Machine-learning estimates for possibly hypothetical materials (not simulated directly)

We ran ML-r2SCAN+rVV10 with HSE06 band edges on tellurium substituting for arsenic in As2 Mg2 O5 in P-1, no. 2 (under the most favorable growth conditions for the defect) (remark: further charges may be stable) and found that its formation energy at the VBM for charge state +1 is -0.79 eV. We ran ML-r2SCAN+U on F6 Fe1 Rh1 in P-31c, no. 163 and found that its vibrational contribution to the free energy at 50 K is 58.4 meV atom⁻¹.